Estimated by a model fitted to DFT

1. alpha-quartz SiO2 in P3221, no. 154, Na_Si–F_i center: ML-predicted HSE06 binding energy (Na_Si′ + F_i′ → (Na_Si-F_i)′′, positive if bound) 1.07 eV
2. zinc-blende InP in F-43m, Cd on In's site next to W on In's site: ML-predicted HSE06 binding energy (n-type limit, E_F = E_c, positive if bound) 0.27 eV
3. corundum Al2O3 in R-3c, no. 167, interstitial Ta (Ta_i) diffusion, charge state +3: ML-estimated r2SCAN migration barrier 3.44 eV
4. 4H-SiC in P63mc, F on C's site next to interstitial Fe: ML-estimated HSE06 binding energy (F_C′ + Fe_i^× → (F_C-Fe_i)′, positive if bound) 2.13 eV
5. 2H-MoS2, Ge_Mo–Se_S center: surrogate HSE06 (remark: shallow levels aren't counted) (1−/2−) CTL above the VBM 0.8 eV
6. anatase TiO2 in I41/amd, no. 141, interstitial Sn (Sn_i) diffusion, charge state 0: ML-HSE06 migration barrier 1.02 eV
7. m-HfO2, Nb_Hf–F_i center: surrogate HSE06 binding energy (Nb_Hf^• + F_i^× → (Nb_Hf-F_i)^•, positive if bound) -0.02 eV
8. zinc-blende GaAs, O_As–Y_Ga center: ML-estimated HSE06 binding energy (neutral pair from neutral constituents, positive if bound) 1.06 eV
9. tetragonal rutile SnO2, Fe_Sn–Fe_Sn center: ML-estimated HSE06 binding energy (neutral pair from neutral constituents, positive if bound) 0.24 eV
10. cubic C in Fd-3m, no. 227, Ge_C–V_C center: surrogate HSE06 (remark: shallow levels aren't counted) (1+/0) CTL above the VBM 0.3 eV
11. α-quartz GeO2 in P3121, no. 152, interstitial Ag (Ag_i) diffusion, charge state +2: ML-r2SCAN migration barrier 0.23 eV
12. hexagonal La2O3 in P-3m1, no. 164, Mo_La–Co_i center: ML-predicted HSE06 binding energy (Mo_La^• + Co_i^•• → (Mo_La-Co_i)^•••, positive if bound) 0.37 eV
13. wurtzite ZnO in P63mc, Nb on Zn's site next to interstitial Zn: ML-estimated HSE06 binding energy (neutral pair from neutral constituents, positive if bound) 0.14 eV
14. 2H-WSe2, Re_W–Ti_W center: ML-predicted HSE06 binding energy (neutral pair from neutral constituents, positive if bound) 1.35 eV
15. zinc-blende BAs in F-43m, no. 216, interstitial Mo (Mo_i) diffusion, charge state 0: surrogate r2SCAN migration barrier 2.59 eV
16. zinc-blende ZnTe in F-43m, no. 216, interstitial W (W_i) diffusion, charge state +1: ML-r2SCAN migration barrier 1.1 eV